Learned estimates of DFT results for known or invented materials.

an ML model of a learned potential run on amorphous As67Se17Te16 finished: volumetric mass density = 4.7 g/cc
an ML model of a learned potential run on amorphous As97Ti3 oxide finished: volumetric mass density = 3.5 g/cc
an ML model of a learned potential run on glassy 61.7Al2O3-26.1TeO2-12.2Sc2O3 (mol%) finished: volumetric mass density = 3.5 g/cc
an ML model of a learned potential run on glassy Sb17Ga5Se78 finished: volumetric mass density = 4.7 g/cc
an ML model of a learned potential run on amorphous As59Al31Sr10 oxynitride with 32% N finished: volumetric mass density = 3.9 g/cc
an ML model of a learned potential run on glassy 58MgO-42SiO2 (mol%) finished: volumetric mass density = 2.7 g/cc
an ML model of a learned potential run on glassy As18Ge12Se62Te8 finished: volumetric mass density = 4.2 g/cc
an ML model of a learned potential run on glassy Al0.97La0.03O1.091N0.273 finished: volumetric mass density = 3.2 g/cc